| formula | method | remark | result |
|---|---|---|---|
| amorphous Co89Nb6Ta3Zr2 | ML-r2SCAN meta-GGA | a learned potential made the glass | density 9.27 g/cm³ |
| Pd(001) on TiO2(100) (rutile structure) | ML-r2SCAN+rVV10 | this method failed a lab check | work of separation 0.92 J/m² |